Surrogate-model predictions

cubic TaC (100)/tetragonal AlGaAs2 (100) [zincblende (110)] by ML-estimated r²SCAN+rVV10 (remark: this method failed a lab check: work of separation) => work of separation 1 J m-2
Cu (001) on a CaWO4 (112) (scheelite structure) substrate by ML-estimated r²SCAN+rVV10 (remark: this method failed a lab check: a work of adhesion's change between two substrates) => work of separation 0.8 J m-2
Mg(0001) on CeO2(111) (fluorite structure) by ML-estimated r²SCAN+rVV10 (remark: this method failed a lab check: a work of adhesion's change between two substrates) => work of separation 1.7 J m-2
tetragonal CuGaS2 (101)/trigonal ZrS2 (0001) by ML-estimated r²SCAN+rVV10 => work of separation 0.3 J m-2
cubic HfN (100)/orthorhombic antiperovskite Sr3SiO (010) by ML-estimated r²SCAN+rVV10 (remark: this method failed a lab check: work of separation) => work of separation 1.2 J m-2
trigonal Sb2Te (0001)/cubic Cs2TeBr6 (111) by ML-estimated r²SCAN+rVV10 (remark: this method failed a lab check: work of separation) => work of separation 0.2 J m-2
Zr (0001) on a NbSi2 (11−21) (C40 structure) substrate by ML-estimated r²SCAN+rVV10 (remark: this method has passed no lab check, and failed one on pairs that react) => work of separation 4.2 J m-2
rock-salt InTe (111)/trigonal MgBr2 (0001) by ML-estimated r²SCAN+rVV10 (remark: this method failed a lab check: work of separation) => work of separation 0.2 J m-2
B2 HoRh (110)/α-Mg3Sb2 (01-11) by ML-estimated r²SCAN+rVV10 (remark: this method failed a lab check: work of separation) => work of separation 1.6 J m-2
Pnma Ni2Si(100) on P63/mmc Ti2GaN(0001) by ML-estimated r²SCAN+rVV10 => work of separation 4.9 J m-2
L12 Ni3Si (110)/tetragonal Sr2TiO4 (110) by ML-estimated r²SCAN+rVV10 (remark: this method failed a lab check: work of separation) => work of separation 1.5 J m-2
Ce (111) on a C (0001) (graphite structure) substrate by ML-estimated r²SCAN+rVV10 (remark: this method failed its lab check) => work of separation 0.6 J m-2
Cmcm ZrSi2(021) on Im-3m Ta(100) by ML-estimated r²SCAN+rVV10 => work of separation 4.1 J m-2
6H SiC(0001)A on P63mc AlN(0001)A by ML-estimated r²SCAN+rVV10 => work of separation 4.9 J m-2
Pm-3m HoMg(100) on P-6m2 MoC(10-10) by ML-estimated r²SCAN+rVV10 => work of separation 3.9 J m-2
tetragonal CuGaS2 (101)/rhombohedral LaCuO2 (01-12) by ML-estimated r²SCAN+rVV10 => work of separation 1.1 J m-2
monoclinic Sr2Ru3O10 (100)/orthorhombic BaPdS2 (110) by ML-estimated r²SCAN+rVV10 (remark: this method failed a lab check: work of separation) => work of separation 1.3 J m-2
Ir (001) on a CaMoO4 (001) (scheelite structure) substrate by ML-estimated r²SCAN+rVV10 (remark: this method failed a lab check: a work of adhesion's change between two substrates) => work of separation 1.2 J m-2
hexagonal Pt2Si3 (10-10)/orthorhombic AgCu2PS4 (010) by ML-estimated r²SCAN+rVV10 (remark: this method failed a lab check: work of separation) => work of separation 0.8 J m-2
cubic PtP2 (110)/cubic SrTiO3 (110) by ML-estimated r²SCAN+rVV10 => work of separation 1.2 J m-2
Cd (0001) on a CaWO4 (001) (scheelite structure) substrate by ML-estimated r²SCAN+rVV10 (remark: this method failed a lab check: a work of adhesion's change between two substrates) => work of separation 0.4 J m-2
trigonal BiPO4 (10-10)/monazite-type LaVO4 (001) by ML-estimated r²SCAN+rVV10 => work of separation 1.1 J m-2
tetragonal AlInP2 (001) [zincblende (100)]/tetragonal CdSnP2 (100) by ML-estimated r²SCAN+rVV10 => work of separation 0.8 J m-2
hexagonal Ti (0001)/hexagonal LaGa2 (0001) by ML-estimated r²SCAN+rVV10 => work of separation 3.5 J m-2